Predictions of a model fitted to DFT for known or invented materials:

We ran ML-HSE06 on a F vacancy defect in radium aluminum fluoride Ra3Al2F12 [Pnnm, #58] (remark: further charges may be stable) and found that its trap level Et − Ev (+1/0) is 7.23 eV.
We ran ML-r2SCAN with HSE06 band edges on a F dopant on an O site in BaOHBr [Pnma, #62] (remark: further charges may be stable) and found that its trap level Et − Ev (+1/0) is 3.75 eV.